Q: What does ML-r²SCAN give for Tb6Nb (R-3)?
A: The plasmonic quality factor −ε1/ε2 at 633 nm is 0.1.

Q: What does ML-r²SCAN give for CaCu2Ga9 (I41/amd)?
A: The plasmonic quality factor −ε1/ε2 at 633 nm is 0.9.

Q: What does ML-r²SCAN give for VRu2W4Au (Cmmm)?
A: The plasmonic quality factor −ε1/ε2 at 633 nm is 0.1.

Q: What does ML-r²SCAN give for Ti3Mo2 (I4/mmm)?
A: The plasmonic quality factor −ε1/ε2 at 633 nm is 0.1.